Machine-learning estimates for real and hypothetical materials (not simulated directly):

[ML-r2SCAN+rVV10] R-3m Y2C(0001) on Pnma SrSnO3(010) (remark: this method failed a lab check): work of separation = 4.19 J/m²
[ML-r2SCAN+rVV10] M'-GdTaO4(11-1) grown on anti-PbCl2-type Cs2S(001) (remark: this method failed a lab check): work of separation = 0.62 J/m²
[ML-r2SCAN+rVV10] Pm-3m YZn(100) on R-3m As(0001) (remark: this method failed a lab check): work of separation = 2.57 J/m²
[ML-r2SCAN+rVV10] tetragonal CuGaS2(110) grown on antifluorite Ir2P(110) (remark: this method failed a lab check): work of separation = 1.85 J/m²
[ML-r2SCAN+rVV10] Cmc21 WP2(010) on Pnma LaBO3(101) (remark: this method failed a lab check): work of separation = 0.53 J/m²
[ML-r2SCAN+rVV10] orthorhombic Cu3Sn(100) grown on tetragonal ZrAl3(001) (remark: this method failed a lab check): work of separation = 2.70 J/m²
[ML-r2SCAN+rVV10] zinc-blende BeTe(110) grown on perovskite CaSnO3(100) (remark: this method failed a lab check): work of separation = 1.65 J/m²
[ML-r2SCAN+rVV10] cubic CaS(100) grown on cubic TiNiSn(100) (remark: this method failed a lab check): work of separation = 1.32 J/m²
[ML-r2SCAN+rVV10] tetragonal AlInAs2(112) [zincblende (110)] grown on tetragonal AgInSe2(103) (remark: this method failed a lab check): work of separation = 1.00 J/m²
[ML-r2SCAN+rVV10] hexagonal Hf(0001) grown on orthorhombic BaZnOS(001) (remark: this method failed a lab check): work of separation = 1.85 J/m²
[ML-r2SCAN+rVV10] cubic ScAl3(111) grown on rhombohedral NaInS2(10-14) (remark: this method failed a lab check): work of separation = 0.87 J/m²
[ML-r2SCAN+rVV10] P21/c ZrO2(11-1) on Pmc21 AlGaN2(100) [wurtzite (11-20)] (remark: this method failed a lab check): work of separation = 2.37 J/m²
[ML-r2SCAN+rVV10] tetragonal Ni2B(211) grown on orthorhombic Mo2C(111) (remark: this method failed a lab check): work of separation = 4.42 J/m²
[ML-r2SCAN+rVV10] hexagonal C(0001) grown on cubic Cu3Au(100), lattice match 2 (remark: this method failed a lab check): work of separation = 0.58 J/m²
[ML-r2SCAN+rVV10] Fd-3m HfW2(100) on Fm-3m MgO(100) (remark: this method failed a lab check): work of separation = 1.56 J/m²
[ML-r2SCAN+rVV10] tetragonal Zr2Ni(110) grown on perovskite YCrO3(110) (remark: this method failed a lab check): work of separation = 3.40 J/m²
[ML-r2SCAN+rVV10] cubic MgPd(111) grown on rhombohedral SbI3(0001) (remark: this method failed a lab check): work of separation = 0.73 J/m²
[ML-r2SCAN+rVV10] MAX-phase Ti2GaN(0001) grown on cubic GaP(110) (remark: this method failed a lab check): work of separation = 3.36 J/m²
[ML-r2SCAN+rVV10] bcc Nb(110) grown on orthorhombic PbBr2(100) (remark: this method failed a lab check): work of separation = 1.54 J/m²
[ML-r2SCAN+rVV10] β-In2S3(001) grown on cubic GaN(110) (remark: this method failed a lab check): work of separation = 1.20 J/m²
[ML-r2SCAN+rVV10] tetragonal InGaSb2(100) [zincblende (110)] grown on hexagonal MgB2(10-10) (remark: this method failed a lab check): work of separation = 1.64 J/m²
[ML-r2SCAN+rVV10] cubic NbN(100) grown on cubic RbBr(100) (remark: this method failed a lab check): work of separation = 0.42 J/m²
[ML-r2SCAN+rVV10] cubic Cu3Au(110) grown on cuprite Cu2O(110) (remark: this method failed a lab check): work of separation = 2.28 J/m²
[ML-r2SCAN+rVV10] Fd-3m ZnGa2O4(111) on P63/mmc Mg(0001) (remark: this method failed a lab check): work of separation = 2.52 J/m²
[ML-r2SCAN+rVV10] cubic Fe(100) grown on NaCl-type LuN(100) (remark: this method failed a lab check): work of separation = 1.94 J/m²
[ML-r2SCAN+rVV10] trigonal Nd2O2Se(01-11) grown on cubic TiW(110) [bcc (110)] (remark: this method failed a lab check): work of separation = 1.93 J/m²
[ML-r2SCAN+rVV10] cubic ErAuSn(110) grown on cubic GeTe(100) (remark: this method failed a lab check): work of separation = 1.35 J/m²
[ML-r2SCAN+rVV10] Cmc21 BaMgF4(010) on P41212 TeO2(100) (remark: this method failed a lab check): work of separation = 0.38 J/m²
[ML-r2SCAN+rVV10] I4/mmm Ba4As2O(001) on P21/c Ba3P14(011) (remark: this method failed a lab check): work of separation = 0.46 J/m²
[ML-r2SCAN+rVV10] orthorhombic YGe(010) grown on α-Al(111) (remark: this method failed a lab check): work of separation = 1.74 J/m²
[ML-r2SCAN+rVV10] monoclinic CoGe(100) grown on trigonal CuScS2(11-20) (remark: this method failed a lab check): work of separation = 1.45 J/m²
[ML-r2SCAN+rVV10] cubic ZrC(100) grown on hexagonal WSe2(0001) (remark: this method failed a lab check): work of separation = 0.52 J/m²